These calculated values have been blurred a little, so none is exact

α-Al2O3 [R-3c], Zn on Al's site next to a vacancy of O
functional: approximate HSE06
binding energy (positive if they attract) (Zn_Al(-1) + v_O(+1) → Zn_Al–v_O(0)): 1.4 eV